Within ML-HSE06, the V(P) defect in AlBa2GeP (P21/m) (remark: further charges may be stable) is found to have a transition level above valence band (+1/0) of 0.50 eV.

Within ML-HSE06, the C(O) defect in Ge3O4 (P42/mbc) (remark: further charges may be stable) is found to have a transition level above valence band (+1/0) of 0.72 eV.

Within ML-r2SCAN with HSE06 band edges, the V(N) defect in Ga3BN4 (P-43m) (remark: further charges may be stable) is found to have a transition level above valence band (+1/0) of 3.12 eV.

Within ML-HSE06, Al on Zn's site in CdZn4Te4S (Imm2) (remark: further charges may be stable) is found to have a transition level above valence band (+1/0) of 2.02 eV.

Within ML-HSE06, Sn on Zn's site in ZnSnAsP (Cc) (remark: further charges may be stable) is found to have a transition level above valence band (+1/0) of 1.19 eV.

Within ML-DD-RSH-CAM, P vacancy in Ga7InP8 (F-43m) (remark: further charges may be stable) is found to have a transition level above valence band (+1/0) of 1.26 eV.

The Sn(In) defect in AlInZnO4 (Cmcm) was studied in ML-DD-RSH-CAM (remark: further charges may be stable), where its transition level above valence band (+1/0) equals 4.82 eV.

Within ML-DD-RSH-CAM, the Ta(Na) defect in TaNa3S4 (P-43m) (remark: further charges may be stable) is found to have a transition level above valence band (+1/0) of 3.41 eV.

Within ML-HSE06, the Tb(Cd) defect in ordered CdTe0.75Se0.25 (P-43m) (remark: further charges may be stable; 4f levels left out) is found to have a transition level above valence band (+1/0) of 1.44 eV.

Within ML-r2SCAN with HSE06 band edges, the Ti(Al) defect in ordered Ga0.25Al0.75N (Cm) (remark: further charges may be stable) is found to have a transition level above valence band (+1/0) of 3.54 eV.

The Sb(Se) defect in In2MgSeS3 (C2/m) was studied in ML-HSE06 (remark: further charges may be stable), where its transition level above valence band (+1/0) equals 1.05 eV.

Within ML-HSE06, the S(Zn) defect in ZnS (P63mc) (remark: further charges may be stable) is found to have a transition level above valence band (+1/0) of 0.67 eV.

Within ML-DD-RSH-CAM, the La(Na) defect in UNaKSiO6 (P42/m) (remark: further charges may be stable) is found to have a transition level above valence band (+1/0) of 5.04 eV.

The V(Bi) defect in RhBiSe (P213) was studied in ML-r2SCAN with HSE06 band edges (remark: further charges may be stable), where its transition level above valence band (+1/0) equals 0.44 eV.

Within ML-r2SCAN+rVV10 with HSE06 band edges, interstitial Te in Ca3MgTe4 (P4/mmm) (remark: further charges may be stable) is found to have a transition level above valence band (+1/0) of 0.30 eV.

Vanadium on the Mg site in MgSe (P63mc) was studied in ML-r2SCAN+rVV10 with HSE06 band edges (remark: further charges may be stable), where its transition level above valence band (+1/0) equals 1.93 eV.